A fitted model's guesses for possibly hypothetical materials (not calculations)

With ML-r²SCAN+rVV10 with HSE06 band edges, we obtain for Fm-3m YB12(110) on Fm-3m SrS(100) (remark: this method failed a lab check) a Schottky barrier Φn of 0.98 eV. With ML-r²SCAN+rVV10 with HSE06 band edges, we obtain for P-3m1 ZrTe2(0001) on I-42d CuPN2(110) (remark: this method failed a lab check) a Schottky barrier Φn of 2.20 eV. With ML-r²SCAN+rVV10 with HSE06 band edges, we obtain for the P21/m NbSe3(10-1)/F-43m GaP(110) interface (remark: this method failed a lab check) a Schottky barrier Φn of 1.34 eV. With ML-r²SCAN+rVV10 with HSE06 band edges, we obtain for the P4/mmm CoPt(101)/F-43m InAs(110) interface (remark: this method failed a lab check) a Schottky barrier Φn of -0.48 eV. With ML-r²SCAN+rVV10 with HSE06 band edges, we obtain for the Pnma Co2Si(100)/Fm-3m MgSe(100) interface (remark: this method failed a lab check) a Schottky barrier Φn of 0.66 eV. Calculations on the P-62m TaN(10-11)/P21/c As2Se3(010) interface with ML-r²SCAN+rVV10 with HSE06 band edges (remark: this method failed a lab check) yield a Schottky barrier Φn of 1.16 eV. With ML-r²SCAN+rVV10 with HSE06 band edges, we obtain for the P63/mmc V2AlC(0001)/R-3m Bi2Te3(0001) interface (remark: this method failed a lab check) a Schottky barrier Φn of -0.70 eV. With ML-r²SCAN+rVV10 with HSE06 band edges, we obtain for the P63/mmc Ti2AlN(0001)/P42/mnm TiO2(100) interface (remark: this method failed a lab check) a Schottky barrier Φn of 0.45 eV. Calculations on Pnma Ni2Si(100) on P21 HfZrO4(001) [ferroelectric hafnia (100)] with ML-r²SCAN+rVV10 with HSE06 band edges (remark: this method failed a lab check) yield a Schottky barrier Φn of 1.51 eV. Calculations on the R-3m Bi(0001)/P-4m2 AlInP2(100) [zincblende (110)] interface with ML-r²SCAN+rVV10 with HSE06 band edges (remark: this method failed a lab check) yield a Schottky barrier Φn of 1.15 eV. Calculations on the Fm-3m Al(111)/P-43m Cu3NbS4(110) interface with ML-r²SCAN+rVV10 with HSE06 band edges (remark: this method failed a lab check) yield a Schottky barrier Φn of 0.96 eV. With ML-r²SCAN+rVV10 with HSE06 band edges, we obtain for the P4/mmm NbRu(101)/P4/mmm Ca3BN3(110) interface (remark: this method failed a lab check) a Schottky barrier Φn of 0.06 eV. With ML-r²SCAN+rVV10 with HSE06 band edges, we obtain for the P4/mmm TiAlN2(001) [rock salt (100)]/P-4m2 InGaAs2(001) [zincblende (100)] interface (remark: this method failed a lab check) a Schottky barrier Φn of -0.10 eV. With ML-r²SCAN+rVV10 with HSE06 band edges, we obtain for the Imm2 Cu2SnTe3(010)/R3m BaTiO3(11-20) interface (remark: this method failed a lab check) a Schottky barrier Φn of 0.55 eV. Calculations on the P21/m MoTe2(001)/Pnnm RuP2(101) interface with ML-r²SCAN+rVV10 with HSE06 band edges (remark: this method failed a lab check) yield a Schottky barrier Φn of 0.52 eV. Calculations on the I4/mcm Co2B(101)/F-43m BeTe(110) interface with ML-r²SCAN+rVV10 with HSE06 band edges (remark: this method failed a lab check) yield a Schottky barrier Φn of 1.43 eV. Calculations on the Pm-3m HfRu(110)/Fm-3m PbS(100) interface with ML-r²SCAN+rVV10 with HSE06 band edges (remark: this method failed a lab check) yield a Schottky barrier Φn of -0.08 eV. Calculations on the C2/m CuAl(001)/Pm-3m KZnF3(100) interface with ML-r²SCAN+rVV10 with HSE06 band edges (remark: this method failed a lab check) yield a Schottky barrier Φn of 1.76 eV. Calculations on the Fm-3m LaBi(100)/I4/mmm Sr2TiO4(001) interface with ML-r²SCAN+rVV10 with HSE06 band edges (remark: this method failed a lab check) yield a Schottky barrier Φn of 0.33 eV. With ML-r²SCAN+rVV10 with HSE06 band edges, we obtain for the Pnma PtSi(100)/P63mc GaN(11-20) interface (remark: this method failed a lab check) a Schottky barrier Φn of 1.09 eV. Calculations on the P42/mnm V8N(100)/Pca21 CoAsS(120) interface with ML-r²SCAN+rVV10 with HSE06 band edges (remark: this method failed a lab check) yield a Schottky barrier Φn of 0.75 eV. With ML-r²SCAN+rVV10 with HSE06 band edges, we obtain for the P42/mnm TaO2(100)/F-43m AlSb(110) interface (remark: this method failed a lab check) a Schottky barrier Φn of 1.08 eV. Calculations on the Fm-3m NbN(100)/Fm-3m RbBr(100) interface with ML-r²SCAN+rVV10 with HSE06 band edges (remark: this method failed a lab check) yield a Schottky barrier Φn of 0.92 eV. Calculations on Pm-3m NbRh3(111) on C2/c Nb2O5(100) with ML-r²SCAN+rVV10 with HSE06 band edges (remark: this method failed a lab check) yield a Schottky barrier Φn of 0.65 eV.